{"formula": "AuNb2Pd", "sg": "Ama2, no. 40", "xc": "ML-r2SCAN meta-GGA", "plasma frequency [eV]": 3.92}
{"formula": "Li4AlSbPd2", "sg": "Imm2", "xc": "ML-r2SCAN meta-GGA", "modulus of rigidity (G) [GPa]": 32.1}